| Compound | Theory | Remark | Reversible work per unit area to separate the interface into two free surfaces [J/m^2] |
|---|---|---|---|
| CuZn (110)/C-terminated WC (0001) interface | ML-r²SCAN+rVV10 | this method failed a lab check | 4.3 |
| NiAl (110)/LaScO3 (010) interface | ML-r²SCAN+rVV10 | this method failed a lab check | 1.5 |
| CuPd(110) on W5Si3(101) (W5Si3 structure) | ML-r²SCAN+rVV10 | this method failed a lab check | 3.9 |
| Na (110)/polar orthorhombic hafnia-structured ZrO2 (110) interface | ML-r²SCAN+rVV10 | this method failed a lab check | 1.0 |
| Zn (0001)/LaInO3 (001) interface | ML-r²SCAN+rVV10 | this method failed a lab check | 1.0 |
| Be (0001)/N-terminated tungsten carbide-structured TaN (0001) interface | ML-r²SCAN+rVV10 | this method failed a lab check | 3.9 |
| Ir(001) on PbF2(111) (fluorite structure) | ML-r²SCAN+rVV10 | this method failed a lab check | 1.0 |
| Ir(111) on Ni2Si(101) (Co2Si structure) | ML-r²SCAN+rVV10 | this method failed a lab check | 4.5 |
| Pt (111)/KMgF3 (110) interface | ML-r²SCAN+rVV10 | this method failed a lab check | 0.5 |
| Ir(111) on MgWO4(010) (wolframite structure) | ML-r²SCAN+rVV10 | this method failed a lab check | 0.8 |
| Au(001) on KCl(001) (rock salt structure) | ML-r²SCAN+rVV10 | this method failed a lab check | 0.4 |
| K (110)/rutile-structured TiO2 (101) interface | ML-r²SCAN+rVV10 | this method failed a lab check | 1.0 |